| Formula | Symmetry | Case | Functional | Remark | Result |
|---|---|---|---|---|---|
| Mg4RuO5 | I4/m | - | ML-r2SCAN and HSE06 | - | total (electronic + ionic) dielectric constant 11.4 |
| cubic ordered Mg₀.₇₅Zn₀.₂₅O | No. 215 | Zn-site Cu (Cu_{Zn}) | ML-DD-RSH-CAM | further charges may be stable | ε(1-/0) − Ev 5.46 eV |
| cubic Mo₃Ga(100) surface | No. 223 | - | ML-RPBE | - | RPBE-calculated oxygen adsorption energy ΔE_O* -1.37 eV |
| Al (100)/single-layer α-In₂Se₃ (octahedral In down) contact | - | - | ML-r2SCAN+rVV10 with HSE06 band edges | this method failed a lab check | Schottky barrier height for electrons -0.01 eV |
| CaPaBi2 | R-3m | - | ML-HSEsol | - | high-frequency dielectric constant ε∞ 15.7 |
| triclinic Ca₃Be₉Cu₈O₁₆ | No. 2 | - | ML-r2SCAN+U and HSE06 | - | high-frequency dielectric constant ε∞ 3.93 |
| W (110) on top of ZrSiO₄ (101) (zircon type) | - | - | ML-r2SCAN+rVV10 with HSE06 band edges | - | Schottky barrier height for electrons 2.25 eV |
| crystalline Zr3Mg on amorphous HfSiO4 | - | - | ML-DFT (r2SCAN) | a learned potential made the glass; this method failed a lab check | Φm,eff 3.84 eV |